Within ML-r2SCAN with HSE06 band edges, an Ag vacancy in Ag₂AlBTe₄ in #31 (growth conditions most conducive to defect formation) (remark: further charges may be stable) is found to have a formation energy with the Fermi level at midgap of -0.46 eV.
Ca replacing Ba in BaZn₂(PO₄)₂ in #14 was studied in an ML model of the study of a defect (r2SCAN, against HSE06's band edges) (remark: further charges may be stable), where its defect formation energy E_f (E_F at midgap, most favorable chemical potentials) equals 0.44 eV.